Learned estimates of DFT results for real and hypothetical materials:

When MgMo2Ir4O12 (space group C2, no. 5) (at 300 K) is calculated with ML-r2SCAN+U, the phonon thermal conductivity of the isotopically pure crystal is 14 W m⁻¹ K⁻¹.